# Surrogate-model predictions for materials that may not exist

We ran ML-r²SCAN on rhombohedral Ti5Tl7CdSn8Rh35 [R3m] and found that its interband contribution to ε2 at 3 eV is 16.